Surrogate-model predictions

| compound | space group | system | theory | remark | result |
|---|---|---|---|---|---|
| InP | - | Mo(i) with charge +3, zinc-blende | ML-predicted r2SCAN | - | migration barrier 1.72 eV |
| wurtzite GaN | - | 1NN complex of substitutional Li on the Ga site with the Ti_Ga substitutional defect | surrogate HSE06 | shallow levels aren't counted | transition level above valence band (+1/0) 0.15 eV |
| bixbyite In2O3 | - | N_O-Ta_In complex | ML-HSE06 | - | fixed-charge binding energy for N_O(-1) + Ta_In(+2) → N_O–Ta_In(+1) 1.23 eV |
| alpha-SnO | - | substitutional P on the O sublattice beside a Mg_Sn substitution | ML-HSE06 | - | binding energy (positive if they attract) (between neutral defects) 0.52 eV |
| alpha-quartz SiO2 | P3221 | Ca_Si-Hf_Si pair | estimated HSE06 | shallow levels aren't counted | thermodynamic +1/0 level above the valence band 0.67 eV |
| wurtzite AlN | - | Fe_Al substitution next to an extra, interstitial C atom | ML-estimated HSE06 | - | complex binding energy, Fe_Al(0) + C_i(0) → Fe_Al–C_i(0) 1.06 eV |
| zinc-blende ZnTe | - | As_int, q = -1 | surrogate r2SCAN | - | activation energy for migration 0.59 eV |
| monoclinic ZrO2 | - | P at a Zr site paired with interstitial O | ML-predicted HSE06 | - | binding energy of the complex formed via P_Zr(+1) + O_i(+1) → P_Zr–O_i(+2) 0.56 eV |
| monoclinic HfO2 | P21/c | Ca occupying one Hf site next to one Mn atom in an interstitial position | ML-HSE06 | - | reaction energy gain for Ca_Hf(-2) + Mn_i(0) → Ca_Hf–Mn_i(-2) 0.36 eV |
| cubic Y2O3 | Ia-3 | 1NN complex of the Se-on-O substitution with the La-on-Y substitution | ML-predicted HSE06 | shallow levels aren't counted | E(+4/+2) − E_VBM 0.47 eV |
| cubic BAs | F-43m | C_As-Mo_B complex | ML-estimated HSE06 | shallow levels aren't counted | position of the 0/-1 level above the VBM 1.57 eV |
| In0.5Ga0.5As, with In and Ga in alternate (001) planes (the real alloy is mostly random) | - | Cu interstitial beside an As vacancy | estimated HSE06 | - | binding energy for all-neutral constituents 0.5 eV |
| 4H-SiC | - | S_C-V_C pair with charge +2 | estimated HSE06 | - | migration enthalpy 4.82 eV |
| β-Si3N4 | - | Ca on Si's site next to a vacancy of N | ML-predicted HSE06 | shallow levels aren't counted | E_C − ε(+2/+1) 5.5 eV |
| h-BN | P63/mmc | B_N-Ga_B complex | estimated HSE06 | shallow levels aren't counted | transition level above valence band (0/-1) 3.23 eV |
| zincblende GaAs | - | gallium vacancy defect next to an interstitial vanadium atom | estimated HSE06 hybrid DFT | - | binding energy for Vac$_\text{Ga}^{1-}$ + vanadium$_\text{i}^{1+}$ -> (Vac$_\text{Ga}$-vanadium$_\text{i}$)$^{0}$ (positive = bound) 2.21 eV |
| Hf0.5Zr0.5O2 in hafnia's polar orthorhombic form, with Hf and Zr in alternate (001) planes | - | Sc on Zr's site next to Y on Zr's site | estimated HSE06 | - | neutral-state association energy 0.9 eV |
| beta-Ga2O3 | C2/m | 1NN complex of one C atom in place of a host Ga atom with Cl at a site normally held by O | ML-HSE06 | shallow levels aren't counted | transition level above valence band (+2/0) 3.89 eV |
| alpha-Al2O3 | - | interstitial Co directly beside C substituting for O | ML-estimated HSE06 | - | binding energy (positive if they attract) (C_O(-2) + Co_i(-1) → C_O–Co_i(-3)) 0.6 eV |
| W | Im-3m | Re_W–V_W complex, bcc | ML-estimated r2SCAN | - | diffusion barrier 2.05 eV |
| InGaZnO4 | P2/m | Hf occupying one Ga site directly beside the Sn_Zn substitutional defect, an ordered alloy | ML-predicted HSE06 | - | energy lowering upon pairing, Hf_Ga(+1) + Sn_Zn(+1) + e⁻ → Hf_Ga–Sn_Zn(+1) -0.15 eV |
| zincite (ZnO) | - | Zr on Zn's site next to a vacancy of Zn | ML-estimated HSE06 | - | binding energy (positive if they attract) (between neutral defects) 5.47 eV |
| tetragonal SrTiO3 | I4/mcm | complex of fluorine replacing an oxygen atom and substitutional iron on the strontium sublattice | ML-predicted HSE06 | - | fixed-charge binding energy for F_O(+1) + Fe_Sr(-1) → F_O–Fe_Sr(0) 0.02 eV |
| diamond cubic Si | Fd-3m | nearest-neighbour configuration of a single Pd atom replacing Si and Bi substituting for Si | ML-predicted HSE06 | shallow levels aren't counted | location of ε(+1/0) above the valence band edge 0.5 eV |
| cubic CeO2 | - | Si on the O sublattice adjacent to the Y_Ce substitutional defect | surrogate HSE06 | - | neutral binding energy 2.38 eV |
| rutile SnO2 | P42/mnm | W substituting for Sn paired with a Be_i interstitial | ML-estimated HSE06 | - | binding energy (positive if they attract) (W_Sn(0) + Be_i(+2) → W_Sn–Be_i(+2)) 0.35 eV |
| fluorite CaF2 | - | Re_Ca with a neighbouring V_Ca, q = -2 | surrogate r2SCAN | - | hopping barrier for long-range diffusion 2.62 eV |
| zinc-blende AlAs | - | one Cr atom in an interstitial position directly beside an interstitial F atom | ML-estimated HSE06 | - | complex binding energy with E_F at the conduction band's bottom 0.34 eV |
| SiGe, ordered as zinc blende (the real alloy is random) | - | substitutional palladium on the germanium sublattice beside an arsenic atom occupying a silicon site | ML-predicted HSE06 | shallow levels aren't counted | +1/0 ionization level above the VBM 0.27 eV |
| hexagonal La2O3 | P-3m1 | gallium at a lanthanum site next to an extra, interstitial lanthanum atom | ML-estimated HSE06 | shallow levels aren't counted | 0/-1 ionization level above the VBM 4.56 eV |
| hafnon, HfSiO4 | - | Te substituting O and migrating via a O vacancy, q = 0 | estimated r2SCAN | - | kinetic barrier to long-range diffusion 4.33 eV |
| germanium | - | substitutional As on the Ge site paired with Te substituting for Ge at nearest-neighbour distance | surrogate HSE06 | - | pair binding energy at total charge +1 0.29 eV |